Throughout this document, values are a machine-learned model's estimates of what the named functional would produce, not calculations or measurements. Some random noise has been added.

With exchange and correlation described by ML-HSE06, the binding energy (drop in energy from two distant neutral defects to one neutral pair) for Si (Fd-3m) containing an extra Cu atom between lattice sites and Ba on a host lattice site as nearest neighbours is 1.95 eV.
ML-HSE06 predicts the neutral-pair binding energy for C on the Si sublattice next to Ru at an interstitial site in Si (Fd-3m) to be about 0.73 eV.
The ML-HSE06 number for the sequential binding energy (energy with which the preformed neutral cluster holds one further neutral interstitial) of interstitial Cr trapped by a vacancy with two Al on neighbouring lattice sites in Ge (Fd-3m) is about 2.8 eV.
The ML-HSE06 data give the interstitial trapping energy (energy before capture minus energy after, neutral charge states throughout) for interstitial Au bound to a vacancy whose nearest neighbours include four Ge in Si (Fd-3m) as about 5.1 eV.
